Values estimated by a neural network for possibly hypothetical materials (not simulated directly)

## NbV2O6 in P42/mnm
ML-r2SCAN+rVV10, quasi-harmonic to first order results
α_V/3 at 300 K (r2SCAN): 6.3 ×10⁻⁶ K⁻¹

## amorphous Fe78Mg22
ML-r²SCAN results
remark: a learned potential made the glass
gravimetric density: 6.01 g/cm³